Surrogate-model predictions

Q: What does ML-predicted r2SCAN+rVV10 give for Os(0001) on PtSi(210) (MnP structure) (remark: this method has passed no lab check, and failed one on pairs that react)?
A: The reversible work per unit area to separate the interface into two free surfaces is 3.67 J/m².

Q: What does ML-predicted r2SCAN+rVV10 give for hexagonal K₃P (10-10) on a cubic Li₂S (110) substrate?
A: The work per unit area to separate the interface into two free surfaces is 0.39 J/m².

Task: estimate the ML-predicted r2SCAN+rVV10 result for tetragonal CuAlS₂ (101) on a fergusonite GdNbO₄ (110) substrate.
Answer: work per unit area to separate the interface into two free surfaces 1.32 J/m²

Task: estimate the ML-predicted r2SCAN+rVV10 result for cubic TiIr₃ (110) on a rhombohedral RbTmS₂ (0001) substrate (remark: this method failed a lab check: work of separation).
Answer: work per unit area to separate the interface into two free surfaces 0.47 J/m²